ML estimates for known or invented materials

We ran ML-DFT-r2SCAN on the (110) surface of Cu2O (Cmcm) and found that its filled surface states above valence top is 0.175 eV.

We ran ML-r2SCAN+U on monoclinic CrCl3·6H2O(11-2) surface (No. 15) and found that its filled surface states above valence top is 0.313 eV.

When rhombohedral Y3HoO6(10-14) surface (No. 167) is calculated with ML-DFT-r2SCAN, the filled surface states above valence top is 0.530 eV.

We ran ML-r2SCAN+U on trigonal MgNiPdF6(10-12) surface (No. 163) and found that its filled surface states above valence top is 0.454 eV.

We ran ML-DFT-r2SCAN on perovskite bismuth indate(100) surface (No. 33) and found that its filled surface states above valence top is 0.193 eV.

We ran ML-DFT-r2SCAN on monoclinic Ba(YF4)2(100) surface (No. 12) and found that its filled surface states above valence top is 0.357 eV.

We ran ML-DFT-r2SCAN on the (100) surface of MgZnTe2 (Pna21) and found that its filled surface states above valence top is 0.239 eV.

We ran ML-DFT-r2SCAN on orthorhombic cesium phosphate(211) surface (No. 62) and found that its filled surface states above valence top is 0.269 eV.

We ran ML-DFT-r2SCAN on the (001) surface of Mg3Ga2Ge4O14 (C2) and found that its filled surface states above valence top is 0.62 eV.

When monoclinic Sr5MnO6(001) surface (No. 12) is calculated with ML-r2SCAN+U, the filled surface states above valence top is 0.238 eV.

When the (2-1-14) surface of BiGaTeO6 (P312) is calculated with ML-DFT-r2SCAN, the filled surface states above valence top is 0.215 eV.

When tetragonal Ac2ZnO4(001) surface (No. 138) is calculated with ML-r2SCAN+U, the filled surface states above valence top is 0.120 eV.

We ran ML-DFT-r2SCAN on triclinic Cr3In3BrCl2O12(100) surface (No. 2) and found that its filled surface states above valence top is 0.229 eV.

We ran ML-r2SCAN+rVV10 on the (001) surface of MgCdGe2Sb4 (I-4) and found that its filled surface states above valence top is 0.147 eV.

When orthorhombic ZrTi7Sn16O32(001) surface (No. 23) is calculated with ML-DFT-r2SCAN, the filled surface states above valence top is 0.161 eV.

When the (101) surface of LiAuF4 (C2/c) is calculated with ML-DFT-r2SCAN, the filled surface states above valence top is 0.543 eV.

We ran ML-DFT-r2SCAN on orthorhombic RbBaVSe4(011) surface (No. 62) and found that its filled surface states above valence top is 0.217 eV.

When orthorhombic magnesium cyanamide(010) surface (No. 62) is calculated with ML-DFT-r2SCAN, the filled surface states above valence top is 0.269 eV.

When tetragonal hafnium germanate(100) surface (No. 141) is calculated with ML-DFT-r2SCAN, the filled surface states above valence top is 0.464 eV.

When monoclinic calcium pyrovanadate(001) surface (No. 15) is calculated with ML-DFT-r2SCAN, the filled surface states above valence top is 0.310 eV.

We ran ML-DFT-r2SCAN on monoclinic AlZn3P5O17(10-2) surface (No. 14) and found that its filled surface states above valence top is 0.56 eV.

When monoclinic GdSb3O9(10-1) surface (No. 11) is calculated with ML-DFT-r2SCAN, the filled surface states above valence top is 0.75 eV.

When cubic potassium oxide(210) surface (No. 225) is calculated with ML-r2SCAN+rVV10, the filled surface states above valence top is 0.151 eV.

When the (10-1) surface of BaGeAs2O7 (P-1) is calculated with ML-DFT-r2SCAN, the filled surface states above valence top is 0.335 eV.